Surrogate-model predictions

Task: estimate the ML-HSE06 result for a single Si atom replacing C directly beside one B atom in place of a host C atom in C (Fd-3m) (remark: shallow levels aren't counted).
Answer: location of ε(0/-1) above the valence band edge 1.66 eV

Q: What does ML-estimated HSE06 give for Si on Hf's site next to interstitial Mn in monoclinic HfO2 (P21/c) (remark: shallow levels aren't counted)?
A: The transition level above valence band (-1/-2) is 5.18 eV.